| Crystal | Symmetry | Case | Method | Remark | Result |
|---|---|---|---|---|---|
| CoNNi6 | R-3, no. 148 | neutral vacancy on the nitrogen sublattice, at the N-rich extreme | ML-r2SCAN meta-GGA | - | formation enthalpy 0.7 eV |
| Cr2O7Rb2 | C2/c, no. 15 | vacancy on the oxygen sublattice | ML-DD-RSH-CAM | further charges may be stable | E(1+/0) - E_VBM 5.0 eV |
| Pd6GeSi2 | P-62m | neutral Pd vacancy, Pd-rich | ML-r2SCAN meta-GGA | - | formation enthalpy 1.3 eV |
| As7Mo3 | C2/m, no. 12 | - | ML-r2SCAN meta-GGA | without LO-TO splitting | highest phonon wavenumber at q = 0 (without LO–TO splitting) 302 1/cm |
| C12H10ClNO2Ru | P-1 | - | ML-r²SCAN+rVV10 | - | heat of formation -0.2 eV atom⁻¹ |
| amorphous Si56La25Y11Sc8 oxide | - | - | ML-r2SCAN meta-GGA | a learned potential made the glass | energy of formation -3.3 eV atom⁻¹ |
| W2B(001) [I4/mcm] contact to Si3N4(10-10) [P6_3/m] | - | - | ML-r²SCAN+rVV10 with HSE06 band edges | this method failed a lab check | Schottky barrier Φ_n 3.3 eV |
| Co2Cu4Mg2P | I4/mmm, no. 139 | - | ML-r2SCAN meta-GGA | - | estimated band gap 0.0 eV |
| Be7O11Si2 (100) surface | C222, no. 21 | from the bulk band edges | ML-HSE06 hybrid DFT | - | VBM depth below vacuum 9.5 eV |
| Mo6PHC4 | C222_1, no. 20 | - | ML-r2SCAN meta-GGA | - | plasma frequency ω_p 3.6 eV |
| TlDySb2Te5 | Pnma | (001) surface | ML-r²SCAN+rVV10 | 4f levels left out | VBM depth below vacuum 5.1 eV |
| HfNa3S8Y3 | R-3m, no. 166 | - | ML-r2SCAN meta-GGA | - | effective mass of electrons 0.6 m_0 |
| Ca3N4U | I4/mmm, no. 139 | - | ML-r2SCAN meta-GGA | - | bulk modulus K 127 GPa |
| ZnScCr2O8·2H2O | P-1 | (-111) surface, from the bulk band edges | ML-r2SCAN meta-GGA | - | VBM depth below vacuum 7.4 eV |
| AlNb3O9 (0001) surface | P-6c2, no. 188 | - | ML-r2SCAN meta-GGA | - | VBM depth below vacuum 8.1 eV |
| Rh5O7 | C2/m | - | ML-r2SCAN meta-GGA | - | resistivity ρ at 300 K 47 μΩ·cm |